GeS [Pnma], at 300 K by ML-r²SCAN+rVV10 -> median free path (heat carriers) 25.0 nm
GaScSb2 [I-42d], evaluated at temperature T = 300 K by ML-r²SCAN+rVV10 -> median free path (heat carriers) 50 nm